# Surrogate-model predictions (not first-principles results)

[ML-r2SCAN+rVV10] Sr8CaTe2Se3S4 (#2): average electron effective mass = 0.43 m_e
[ML-r2SCAN] Rb4Ag2SeF12 (#169): average electron effective mass = 1.86 m_e
[ML-HSE06 with spin-orbit coupling where it matters, over all directions] Rb4AuICl2 (#10), carriers: electrons: average electron effective mass = 0.65 m_e
[ML-r2SCAN+rVV10] C12H13N3O3 (#2): average electron effective mass = 7.2 m_e